Estimates, from a fitted model

For each compound: ML-estimated shear modulus [GPa]; ML-estimated Debye θ [K]
In6MnBe3S13: 25.7, 280
Ti6SiC4Rh: 127, 660
Zr1.69Ni2Sn1.31: 67, 350
AuEu: 19.6, 150
CHoTi3: 68, 400
HoNb0.99Ta0.01O4: 67, 430
AlTi2O: 88, 590
Ta3Al2O [P4_132]: 107, 340
PMn2Co [Fm-3m]: 97, 480
ZnHo2O4: 60, 390
Bi0.95Sb0.15As0.05: 14.3, 130
Zn0.15Fe0.85: 66, 400
Tl2Y3F11: 29.7, 290
GaCl3O9: 13.7, 270
TaC0.8449N0.1491: 207, 540
Ta3GaNb2 [P6_3/mmc]: 76, 290
SrCo1.94Cu0.06As2: 37.5, 260
HgMn2O3: 35.1, 280
Gd2Pt3: 48.7, 210
B2RhTa: 145, 460
CaTi0.9Sn0.1O3: 100, 620
In5Se5.2Te0.8: 18.6, 190
La6Ti7Zn2O25: 71, 470
MgK2GeO4: 26.7, 390